# Output of a DFT surrogate for known or invented materials

Mn1 O4 Pt1 (P2_1/c) by ML-r2SCAN+U => shear wave velocity 3.65 km s⁻¹
Al2 Au8 Mg1 (C2/m) by ML-r²SCAN => shear wave velocity 1.39 km s⁻¹
Ru1 S4 Si2 Te1 Y11 (I4/mcm) by ML-r2SCAN+rVV10 => shear wave velocity 2.85 km s⁻¹
Al3 Ge3 La1 (R-3) by ML-r²SCAN => shear wave velocity 3.10 km s⁻¹
Fe1 In9 Sn2 (P4/mmm) by ML-r²SCAN => shear wave velocity 1.099 km s⁻¹
B7 Cs3 O12 (R3m) by ML-r²SCAN => shear wave velocity 2.19 km s⁻¹
C6 N6 Pu2 S6 U1 (Cc) by ML-r2SCAN+rVV10 => shear wave velocity 1.56 km s⁻¹
bismuth phosphide (R3m) by ML-r2SCAN+rVV10 => shear wave velocity 2.02 km s⁻¹